CoCu in R-3m, neutral Co vacancy, Co-rich
functional: ML-r²SCAN
formation energy: 1.37 eV

Ba4Os6O18Cl in No. 197, neutral oxygen vacancy, at the O-rich extreme
functional: ML-r²SCAN
formation energy: 3.35 eV

Na2Ba3ZnAs2S2 in No. 164, neutral sulfur vacancy, at the S-rich extreme
functional: ML-r²SCAN
formation energy: 5.17 eV

NaRhSe2 in No. 164, neutral selenium vacancy, at the Se-rich extreme
functional: ML-HSE06+D3
formation energy: 2.69 eV

Sr4Ce3O10 in No. 61, neutral cerium vacancy, at the Ce-rich extreme
functional: ML-r²SCAN
formation energy: 14.43 eV

AgCd2GaSe4 in P-1, neutral Se vacancy, Se-rich
functional: ML-r2SCAN+rVV10
formation energy: 2.30 eV

Ca3PdSn3Bi2 in No. 189, neutral palladium vacancy, at the Pd-rich extreme
functional: ML-r²SCAN
formation energy: 1.42 eV

Ca4Rh in No. 64, neutral rhodium vacancy, at the Rh-rich extreme
functional: ML-r2SCAN+rVV10
formation energy: 1.20 eV